Machine-learning estimates, not calculations

MoSi2-type TaNi₂(001) on top of cubic ZrRu(110); surrogate r2SCAN+rVV10; work of separation: 4.4 J/m²
cubic RhSi(111) on top of tetragonal Nb₃B₂(110); surrogate r2SCAN+rVV10; work of separation: 4.6 J/m²
orthorhombic PtGe₂(010) on top of monoclinic MoO₂(100); surrogate r2SCAN+rVV10; work of separation: 1.1 J/m²
hexagonal NbSi₂(101̄0) on top of cubic Li₂Te(111); surrogate r2SCAN+rVV10 (remark: this method failed a lab check: work of separation); work of separation: 1 J/m²
hexagonal NbN(101̄1) on top of rhombohedral Ti₅Al₂C₃(0001); surrogate r2SCAN+rVV10; work of separation: 3.9 J/m²
hexagonal Re(101̄0) on top of monoclinic NbAs₂(001); surrogate r2SCAN+rVV10; work of separation: 3.9 J/m²
cubic KCl(110) on top of rhombohedral CuRhO₂(101̄4); surrogate r2SCAN+rVV10; work of separation: 0.5 J/m²
Pm-3m YPt3(110) on P-4m2 InGaAs2(112) [zincblende (110)]; surrogate r2SCAN+rVV10 (remark: this method failed a lab check: work of separation); work of separation: 3 J/m²
trigonal La₂O₂S(0001) on top of trigonal Rb₂PtC₂(112̄0); surrogate r2SCAN+rVV10; work of separation: 0.5 J/m²
monoclinic Pt₃Si(111̄) on top of rhombohedral CaPtF₆(112̄0); surrogate r2SCAN+rVV10 (remark: this method failed a lab check: work of separation); work of separation: 0.9 J/m²
Cmcm FeAl6(001) on P63/mmc RhTe(10-10); surrogate r2SCAN+rVV10; work of separation: 1.9 J/m²
tetragonal TiAl(101) on top of fcc Pt(100); surrogate r2SCAN+rVV10; work of separation: 5.8 J/m²
hexagonal BN(0001) on top of trigonal BaMg₂Bi₂(0001); surrogate r2SCAN+rVV10; work of separation: 0.4 J/m²
Fm-3m Cu(110) on Pm-3m CoGa(110); surrogate r2SCAN+rVV10; work of separation: 3.1 J/m²
scheelite-type ZrGeO₄(103) on top of orthorhombic RuAs₂(010); surrogate r2SCAN+rVV10; work of separation: 0.9 J/m²
hexagonal WN(101̄2) on top of fcc Ag(110); surrogate r2SCAN+rVV10; work of separation: 2.7 J/m²
Amm2 BaTiO3(010) on Pbam Bi2Al4O9(100); surrogate r2SCAN+rVV10; work of separation: 1.1 J/m²
Im-3m Cs(110) on P63/mcm Y5Ge3(10-10); surrogate r2SCAN+rVV10; work of separation: 0.7 J/m²
tetragonal Ti₅Se₄(110) on top of grossite CaAl₄O₇(100); surrogate r2SCAN+rVV10 (remark: this method failed a lab check: work of separation); work of separation: 0.7 J/m²
monoclinic BiO₂(100) on top of monoclinic TiS₃(001); surrogate r2SCAN+rVV10; work of separation: 0.2 J/m²
B-type pentoxide-structured Nb₂O₅(111)/Na(110) interface; surrogate r2SCAN+rVV10 (remark: this method failed a lab check: a work of adhesion's change between two substrates); work of separation: 1.3 J/m²
Im-3m Fe(110) on Cmcm Fe3Al2Si4(021); surrogate r2SCAN+rVV10; work of separation: 4.3 J/m²
andalusite-structured Al₂SiO₅(001)/Cu(111) interface; surrogate r2SCAN+rVV10 (remark: this method failed a lab check: a work of adhesion's change between two substrates); work of separation: 0.8 J/m²
R-3m Y2C(10-14) on Fm-3m LuS(100); surrogate r2SCAN+rVV10; work of separation: 2.3 J/m²
Cmcm CaAg(111) on P-6m2 WC(10-10); surrogate r2SCAN+rVV10; work of separation: 2.4 J/m²
C2/m Pt3Si(11-1) on Pm-3m CuAu3(110); surrogate r2SCAN+rVV10; work of separation: 2.9 J/m²
cubic SrS(100) on top of half-Heusler LiAlSi(110); surrogate r2SCAN+rVV10; work of separation: 0.5 J/m²
fluorite-type NiSi₂(111) on top of trigonal Li₂ZrF₆(101̄1); surrogate r2SCAN+rVV10 (remark: this method failed a lab check: work of separation); work of separation: 0.3 J/m²
cubic OsSi(100) on top of trigonal CaIr₂P₂(101̄0); surrogate r2SCAN+rVV10; work of separation: 2.8 J/m²
tetragonal V₅Si₃(100) on top of cubic PbTe(110); surrogate r2SCAN+rVV10 (remark: this method failed a lab check: work of separation); work of separation: 2.2 J/m²
α-Ga(111) on top of tetragonal CoGa₃(100); surrogate r2SCAN+rVV10; work of separation: 2 J/m²
rhombohedral Ni₃C(101̄4) on top of B2 TiTc(100); surrogate r2SCAN+rVV10; work of separation: 4.6 J/m²